Surrogate-model predictions for materials that may not exist (not first-principles results).

Mg2Cu3NiOs3O12 [#3] | ML-r²SCAN | high-frequency relative permittivity: 9
Cs2RbCuF6 [Fm-3m] | ML-r2SCAN and HSE06 | high-frequency relative permittivity: 2.4
V2ZnRhO6 [#14] | ML-PBEsol+U | high-frequency relative permittivity: 10
Li3Si2SbP2 [Cc] | ML-r²SCAN | high-frequency relative permittivity: 9
Y2VO4(AsO4) [#119] | ML-HSE06 | high-frequency relative permittivity: 3.5
K3Na2PuO6 [#12] | ML-r²SCAN | high-frequency relative permittivity: 3.4
C17H20AlNS [#2] | ML-HSE06 | high-frequency relative permittivity: 2.9
Ba3Mn9In2S14 [#25] | ML-r2SCAN+rVV10 and PBEsol+U | high-frequency relative permittivity: 6.9
Ba3CaGeO6 [R-3c] | ML-HSE06 | high-frequency relative permittivity: 3.7
MnHfI6 [#148] | ML-PBE0 | high-frequency relative permittivity: 5.0
calcium silicon nitride [#166] | ML-r²SCAN | clamped-ion permittivity ε_∞ computed with the r2SCAN functional: 5.5
BaTiGe3O9 [#188] | ML-HSE06 | high-frequency relative permittivity: 3.2
V2SbS10 [P21212] | ML-r²SCAN | clamped-ion permittivity ε_∞ computed with the r2SCAN functional: 5.7
LiC6F5 [#63] | ML-HSE06 | high-frequency relative permittivity: 2.5
K4Sn6S7O7 [#109] | ML-r²SCAN | clamped-ion permittivity ε_∞ computed with the r2SCAN functional: 3.9
V9Se8 [#1] | ML-r2SCAN+U and HSE06 | high-frequency relative permittivity: 14
Cs4LiSn8PoI3Cl16 [#1] | ML-HSEsol | high-frequency relative permittivity: 4.2
CuSe3O9 [#9] | ML-r2SCANh | high-frequency relative permittivity: 3.1
MgNiF4 [#109] | ML-r2SCAN+U and HSE06 | high-frequency relative permittivity: 2.2
BaAg2SiTe3S [P1] | ML-HSE06 | high-frequency relative permittivity: 7.1
CaMn(NO3)2 [#148] | ML-HSE06, on the structure from r2SCAN+U | optical dielectric constant ε_∞ calculated with HSE06: 2.8
ZnBeTe2 [#33] | ML-r2SCAN and r2SCAN+rVV10 | high-frequency relative permittivity: 7.3
SrLaH6 [Pca21] | ML-HSE06 | high-frequency relative permittivity: 5.1
C14H22O4 [#4] | ML-r²SCAN | high-frequency relative permittivity: 2.5
KSb4F13 [P212121] | ML-HSE06 | high-frequency relative permittivity: 2.5
SrInNbO5 [#15] | ML-r²SCAN | high-frequency relative permittivity: 4.2
Al2SiSeS4 [#44] | ML-HSE06 | high-frequency relative permittivity: 4.9
Mg2CoO4 [#65] | ML-HSE06 | high-frequency relative permittivity: 4.3
CaInGaO4 [#63] | ML-r²SCAN | high-frequency relative permittivity: 3.7
BPSe2S2 [#16] | ML-r2SCAN and r2SCAN+rVV10 | high-frequency relative permittivity: 4.9
TmGd2O4Cl [#123] | ML-HSE06 | high-frequency relative permittivity: 3.7
NbAsO4 [Pnna] | ML-r²SCAN | clamped-ion permittivity ε_∞ computed with the r2SCAN functional: 5.1